Throughout this document, values are a machine-learned model's estimates of what the named functional would produce, not calculations or measurements. Some random noise has been added.

Note that the ML-DFT-HSE06 binding energy of the complex for neutral defects (positive means attraction) for Ru on Si's site next to Se on Si's site in diamond cubic Si (Fd-3m) is 1.9 eV.
For a system consisting of Mo on Ge's site next to Si on Ge's site in diamond-cubic Ge (Fd-3m), the ML-DFT-HSE06 E_bind (positive = bound) for neutral defects is about 0.7 eV.
Turning to Na on Si's site next to interstitial Pd in diamond cubic Si (Fd-3m), the ML-DFT-HSE06 binding energy Eb (neutral defects, isolated defects minus complex) amounts to 2.61 eV.
Estimated overall cluster binding energy (all species neutral, positive when more stable than the fully separated parts) for a vacancy decorated with two In and one Sb on adjacent substitutional sites in diamond cubic Si (Fd-3m) (ML-DFT-HSE06): 5.1 eV.
We consider the Fe(i)–S(i) center in Si-I, for which the ML-DFT-HSE06 binding energy (positive if they attract) (between neutral defects) is about 1.4 eV.
Our ML-DFT-HSE06 estimate of the pair binding energy (neutral pair from neutral constituents, positive = bound) for N on Si's site next to interstitial vanadium in diamond cubic Si (Fd-3m) is 2.1 eV.
The total binding energy for a dopant-vacancy complex of composition Zn3BeV in elemental silicon-I (remark: all defects neutral), according to ML-DFT-HSE06, is 6.5 eV.
For the binding energy E_b (positive = bound) for neutral defects of the zirconium-carbon pair (Zr_Ge–C_Ge) in zincblende Si0.5Ge0.5 (an ordered alloy), ML-DFT-HSE06 yields about 1.0 eV.
According to ML-DFT-HSE06, the attachment energy (one extra neutral interstitial joining a neutral cluster, positive if bound) for C at an interstitial site trapped by the Te2V complex in germanium equals about 1.80 eV.
ML-DFT-HSE06 puts the binding energy Eb (isolated defects minus complex) for neutral defects for Mn_i-S_i in zinc blende SiGe (an ordered alloy) at about 1.1 eV.
Estimated neutral-interstitial binding energy for a monovacancy with four As substituted in its first shell in Si after capturing a single Zr interstitial (ML-DFT-HSE06): 1.9 eV.
The ML-DFT-HSE06 number for the attachment energy (one extra neutral interstitial joining a neutral cluster, positive if bound) of the C2V complex in diamond-cubic Ge (Fd-3m) after capturing interstitial O is 1.72 eV.
Q: What is the ML-DFT-HSE06 trapping energy (energy released when the neutral cluster binds one more neutral interstitial) for the Ti interstitial held at a vacancy with three Al on neighbouring lattice sites in diamond-cubic germanium (Fd$\bar{3}$m)? A: 2.5 eV.
Based on ML-DFT-HSE06, the E_b (neutral pair from neutral constituents, energy cost of separating the pair) for scandium incorporated on the germanium sublattice paired with silver incorporated on the silicon sublattice in zinc blende Si₀.₅Ge₀.₅ (No. 216, ordered alloy) is estimated at about 1.5 eV.
Turning to the complex formed by Ge-site Be and Ge-site P in zinc-blende SiGe (an ordered alloy), the ML-DFT-HSE06 association energy (isolated defects minus complex) for neutral defects amounts to 1.31 eV.
[ML-DFT-HSE06] The association energy (neutral defects, positive means attraction) for Ag on Si's site next to interstitial Au in diamond cubic Si (Fd-3m) is 1.65 eV.
The entry for Se on Ge's site next to interstitial O in zinc-blende SiGe (F-43m, an ordered alloy) records the ML-DFT-HSE06 E_bind for neutral pair from neutral constituents (energy cost of separating the pair) as 1.2 eV.
